Surrogate-model predictions

crystal; space group; system; theory; migration barrier [eV]
ZrO2; No. 14; Mo_{i} diffusion, monoclinic, q = +6; ML-predicted r2SCAN meta-GGA; 2.22